## interface between crystalline V₃ZrC₄ and a-HfSiO₄, with 2 O/nm² at the interface
ML-r2SCAN meta-GGA results
remark: a learned potential made the glass
unrelaxed work of separation: 1.71 J/m²

## interface between crystalline Ta₃ScN₄ and a-HfSiO₄
ML-r2SCAN meta-GGA results
remark: a learned potential made the glass
unrelaxed work of separation: 0.92 J/m²

## W3Si on amorphous ZrO2 with 2 O/nm² between them
ML-r2SCAN meta-GGA results
remark: a learned potential made the glass
unrelaxed work of separation: 3.02 J/m²

## interface between crystalline WYN₂ and a-HfO₂
ML-r2SCAN meta-GGA results
remark: a learned potential made the glass
unrelaxed work of separation: 2.32 J/m²

## interface between Ag₃Sc and a-HfO₂
ML-r2SCAN meta-GGA results
remark: a learned potential made the glass
unrelaxed work of separation: 2.37 J/m²

## crystalline SiC on amorphous ZrO2
ML-r2SCAN meta-GGA results
remark: a learned potential made the glass
unrelaxed work of separation: 3.03 J/m²

## interface between CoCu and a-SiO₂
ML-r2SCAN meta-GGA results
remark: a learned potential made the glass
unrelaxed work of separation: 0.50 J/m²

## crystalline Nb3La on amorphous Al2O3 with 7 O/nm² between them
ML-r2SCAN meta-GGA results
remark: a learned potential made the glass
unrelaxed work of separation: 2.38 J/m²

## NbNi on amorphous HfSiO4
ML-r2SCAN meta-GGA results
remark: a learned potential made the glass
unrelaxed work of separation: 1.68 J/m²

## interface between crystalline Hf₃W and a-Al₂O₃, with 7 O/nm² at the interface
ML-r2SCAN meta-GGA results
remark: a learned potential made the glass
unrelaxed work of separation: 2.51 J/m²

## interface between crystalline YIr and a-HfO₂
ML-r2SCAN meta-GGA results
remark: a learned potential made the glass
unrelaxed work of separation: 3.83 J/m²

## interface between crystalline TiNbN₂ and a-HfSiO₄
ML-r2SCAN meta-GGA results
remark: a learned potential made the glass
unrelaxed work of separation: 1.07 J/m²

## TlV on amorphous Al2O3
ML-r2SCAN meta-GGA results
remark: a learned potential made the glass
unrelaxed work of separation: 0.40 J/m²

## interface between Bi₃Lu and a-Al₂O₃
ML-r2SCAN meta-GGA results
remark: a learned potential made the glass
unrelaxed work of separation: 0.97 J/m²

## interface between crystalline NbTaN₂ and a-Al₂O₃
ML-r2SCAN meta-GGA results
remark: a learned potential made the glass
unrelaxed work of separation: 1.05 J/m²

## interface between crystalline AuNb and a-HfO₂
ML-r2SCAN meta-GGA results
remark: a learned potential made the glass
unrelaxed work of separation: 2.74 J/m²

## interface between largely disordered Pb₃Mn and a-Al₂O₃
ML-r2SCAN meta-GGA results
remark: a learned potential made the glass
unrelaxed work of separation: 0.37 J/m²

## interface between Co₃Cu and a-Al₂O₃, with 7 O/nm² at the interface
ML-r2SCAN meta-GGA results
remark: a learned potential made the glass
unrelaxed work of separation: 2.13 J/m²

## Pd3W on amorphous SiO2
ML-r2SCAN meta-GGA results
remark: a learned potential made the glass
unrelaxed work of separation: 0.32 J/m²

## interface between PdAl and a-Al₂O₃
ML-r2SCAN meta-GGA results
remark: a learned potential made the glass
unrelaxed work of separation: 1.38 J/m²

## interface between Os₃Ir and a-ZrO₂
ML-r2SCAN meta-GGA results
remark: a learned potential made the glass
unrelaxed work of separation: 2.26 J/m²

## Zr3Mn on amorphous Al2O3
ML-r2SCAN meta-GGA results
remark: a learned potential made the glass
unrelaxed work of separation: 3.48 J/m²

## interface between largely disordered CaTi and a-Al₂O₃
ML-r2SCAN meta-GGA results
remark: a learned potential made the glass
unrelaxed work of separation: 3.89 J/m²

## interface between crystalline Nb₃Ru and a-HfO₂, with 2 O/nm² at the interface
ML-r2SCAN meta-GGA results
remark: a learned potential made the glass
unrelaxed work of separation: 3.22 J/m²

## interface between crystalline Mo₃TlN₄ and a-HfO₂
ML-r2SCAN meta-GGA results
remark: a learned potential made the glass
unrelaxed work of separation: 1.57 J/m²

## crystalline IrNi on amorphous ZrO2
ML-r2SCAN meta-GGA results
remark: a learned potential made the glass
unrelaxed work of separation: 1.62 J/m²

## largely disordered CaSn on amorphous Al2O3 with 4.5 O/nm² between them
ML-r2SCAN meta-GGA results
remark: a learned potential made the glass
unrelaxed work of separation: 2.67 J/m²

## interface between largely disordered PtTi and a-HfO₂, with 7 O/nm² at the interface
ML-r2SCAN meta-GGA results
remark: a learned potential made the glass
unrelaxed work of separation: 4.08 J/m²

## interface between crystalline Hf₃WN₄ and a-Al₂O₃
ML-r2SCAN meta-GGA results
remark: a learned potential made the glass
unrelaxed work of separation: 1.05 J/m²

## interface between Zr₃Si and a-ZrO₂, with 2 O/nm² at the interface
ML-r2SCAN meta-GGA results
remark: a learned potential made the glass
unrelaxed work of separation: 4.03 J/m²

## interface between crystalline Rh₃Y and a-ZrO₂
ML-r2SCAN meta-GGA results
remark: a learned potential made the glass
unrelaxed work of separation: 3.43 J/m²

## Zn3Fe on amorphous SiO2
ML-r2SCAN meta-GGA results
remark: a learned potential made the glass
unrelaxed work of separation: 0.15 J/m²